Neural-network predictions for known or invented materials (not first-principles results).

[ML-r2SCAN with HSE06 band edges] KNa2Nb2NO3 in P312, missing K atom (VK), in the growth regime where the defect forms most readily (remark: further charges may be stable): E_form (EF at midgap) = -0.4 eV
[ML-r2SCAN+rVV10 with HSE06 band edges] AgMg2AlS4 in I-42m, Al on Mg's site, in the growth that favours it most (remark: further charges may be stable): E_form (EF at midgap) = 0.4 eV
[ML-r2SCAN with HSE06 band edges] BaGa2Ge2O8 in P21/c, H at an interstitial site (H_i), in the growth regime where the defect forms most readily (remark: further charges may be stable): E_form (EF at midgap) = 0.2 eV
[an ML model of the study of a defect (r2SCAN+rVV10, against HSE06's band edges)] Sc4C3 in I-43d, B dopant on a C site (BC) (remark: further charges may be stable): formation energy of the defect with the Fermi level at mid-gap, under growth conditions that favour it = 1.0 eV
[an ML model of the study of a defect (r2SCAN+rVV10, against HSE06's band edges)] InGa3As4 in I-42m, interstitial H (remark: further charges may be stable): formation energy of the defect with the Fermi level at mid-gap, under growth conditions that favour it = 2.0 eV
[ML-r2SCAN with HSE06 band edges] Sr3B3Ge2SbO14 in P321, missing Sb atom (VSb), in the growth regime where the defect forms most readily (remark: further charges may be stable): E_form (EF at midgap) = 6.5 eV
[ML-r2SCAN with HSE06 band edges] Zn3Se2O in Cc, antisite O on the Zn sublattice (OZn), in the growth regime where the defect forms most readily (remark: further charges may be stable): E_form (EF at midgap) = 3.2 eV
[ML-r2SCAN+rVV10 with HSE06 band edges] barium disulfide in C2/c, Au dopant on a S site (AuS), in the growth regime where the defect forms most readily (remark: further charges may be stable): E_form (EF at midgap) = 2.1 eV
[ML-r2SCAN with HSE06 band edges] BaSeO3 in Pnma, Pr on Ba's site, in the growth that favours it most (remark: further charges may be stable): E_form (EF at midgap) = 0.8 eV
[ML-r2SCAN with HSE06 band edges] ordered Cd0.2Zn0.8Se0.8Te0.2 in Imm2, Li dopant on a Zn site (LiZn), in the growth regime where the defect forms most readily (remark: further charges may be stable): E_form (EF at midgap) = 0.0 eV
[an ML model of the study of a defect (r2SCAN, against HSE06's band edges)] gallium mononitride in P63mc, Au dopant on a Ga site (AuGa) (remark: further charges may be stable): formation energy of the defect with the Fermi level at mid-gap, under growth conditions that favour it = 6.5 eV
[ML-r2SCAN with HSE06 band edges] ZnSiAsP in P21, missing Zn atom (VZn), in the growth regime where the defect forms most readily (remark: further charges may be stable): E_form (EF at midgap) = 1.4 eV
[an ML model of the study of a defect (r2SCAN, against HSE06's band edges)] Al4SnS7 in Pmn21, H at an interstitial site (H_i) (remark: further charges may be stable): formation energy of the defect with the Fermi level at mid-gap, under growth conditions that favour it = 1.4 eV
[ML-r2SCAN+rVV10 with HSE06 band edges] SrMg2As2 in P-3m1, H at an interstitial site (H_i), in the growth regime where the defect forms most readily (remark: further charges may be stable): E_form (EF at midgap) = 1.7 eV
[ML-r2SCAN with HSE06 band edges] tristrontium phosphate in R-3m, C dopant on an O site (CO), in the growth regime where the defect forms most readily (remark: further charges may be stable): E_form (EF at midgap) = 3.9 eV
[ML-r2SCAN with HSE06 band edges] BaSF in C2/m, Cl dopant on a F site (ClF), in the growth regime where the defect forms most readily (remark: further charges may be stable): E_form (EF at midgap) = 1.3 eV